Within ML-DFT (r2SCAN), Al in dilute solid solution in W (tungsten) (Pm3̄n, #223) is found to have a heat of solution from its element of 0.01 eV.
Within ML-hybrid DFT (HSE06), amorphous Sb36Ga10Si19Te35 (remark: a learned potential made the glass) is found to have a predicted gap without tail states of 1.37 eV.
FeO₁₂Re₃ (P6₃/m, #176) was studied in ML-hybrid DFT (HSE06), where its electronic permittivity equals 3.20.
CsCuO₁₂Sc₆ (C2/m, #12) was studied in ML-DFT (r2SCAN), where its static dielectric constant equals 16.2.
Cr₂NiPt₅ (P6₂22, #180) was studied in ML-DFT (r2SCAN), where its shear modulus equals 93 GPa.
CsH₈Po₃Se₃Te (P1̄, #2) was studied in ML-DFT (r2SCAN), where its static dielectric constant equals 16.4.
GaGe₂Hf₆ (P6̄2m, #189) was studied in ML-DFT (r2SCAN), where its shear modulus equals 83 GPa.
Within ML-r²SCAN with hybrid band edges, the interface between a-Lu₀.₇Al₀.₃O₁.₅ and Si₃Ge (remark: a learned potential made the glass; this method failed a lab check) is found to have an electron barrier of 2.11 eV.
In(Zn) in In₁₀O₁₆Zn (R3m, #160) (under the most favorable growth conditions for the defect) was studied in ML-r²SCAN with HSE06 band edges (remark: further charges may be stable), where its formation energy with Fermi level in mid gap equals -1.78 eV.
Within ML-r²SCAN with HSE06 band edges, Tb on Zr's site in CaTb2ZrO6 (R3) (remark: further charges may be stable; 4f levels left out) is found to have a transition level above valence band (0/-1) of 1.06 eV.
Within ML-r²SCAN+rVV10 with HSE06 band edges, monolayer InSe supported on Cd(0001) (remark: this method failed a lab check) is found to have an electron barrier of 0.05 eV.
Within ML-r²SCAN+rVV10, melt-quenched amorphous In₀.₄₅B₀.₃₄Al₀.₁₁Zr₀.₁O₁.₅₅ (remark: a learned potential made the glass) is found to have a density of 5.04 g/cm³.
Within ML-DFT (r2SCAN), GaIrLa₅Si₂ (C2, #5) is found to have a predicted band gap of 0.00 eV.
Within ML-r²SCAN+U, Ca2NbGeO6 (P21/c) (remark: without LO-TO splitting) is found to have a highest zone-center phonon frequency of 751 cm-1.
Within ML-DFT (r2SCAN), Y6Cu8Ge6PdAu9 (P3m1) is found to have a predicted band gap of 0.00 eV.
Fᵢ in Cs₂Cu₂F₁₀Pt (P4₂/mnm, #136) was studied in ML-hybrid DFT (HSE06) (remark: further charges may be stable), where its transition level above valence band (0/-1) equals 1.55 eV.
Within ML-DFT (PBEsol), Mn₃P (I4̄, #82) is found to have a bulk modulus of 237 GPa.
Within ML-r²SCAN+rVV10 with HSE06 band edges, a bcc Nb(111)/cubic CsCl(110) stack (remark: this method failed a lab check) is found to have an electron barrier of 1.61 eV.
bilayer AuS was studied in ML-r²SCAN+rVV10 (remark: this method failed a lab check), where its work of separation equals 0.377 J/m².
Ca and Ba on each other's sites in BaCa2 (Fd-3m) (charge: 0) was studied in ML-DFT (r2SCAN), where its energy to exchange two nearby atoms equals 0.05 eV.
The (001) surface of Fe2Se (C2/m) was studied in ML-DFT (PBEsol), where its work function equals 4.48 eV.
Within ML-DFT (r2SCAN), a (010) slab of C₂PaZr (Pmmm, #47) is found to have a surface energy of 1.50 J/m2.
Within ML-r²SCAN+rVV10, neutral Vac(Sr) in As₅FSr₈ (I4̄, #82) (in the strontium-rich limit) is found to have a formation energy of 3.65 eV.
The (210) surface of Rb3BiS3 (P213) (from the bulk band edges) was studied in ML-r²SCAN+rVV10, where its ionization energy equals 4.32 eV.